tetragonal Mo₅Si₃ (I4/mcm), (112) face | ML-r2SCAN | surface energy: 2.54 J/m²
orthorhombic BaB₃C₂N (Amm2), (103) face | ML-r2SCAN | work function: 2.82 eV
monoclinic KC(N₃)₄ (C2/c) | ML-r2SCAN | hole mass: 17.0 m_e
tetragonal YBiTi (P4/nmm) | ML-HSE06 | predicted band gap: 0.00 eV